Machine-learning estimates, not calculations

We ran ML-predicted HSE06 on the Ca_C-Sn_Si complex in 4H-SiC (remark: shallow levels aren't counted) and found that its ε(+1/0) above the valence band maximum is 1.08 eV.

We ran surrogate HSE06 on the V_O-Be_i pair in θ-Al2O3 and found that its pair binding energy (v_O(0) + Be_i(0) → v_O–Be_i(0)) is 0.63 eV.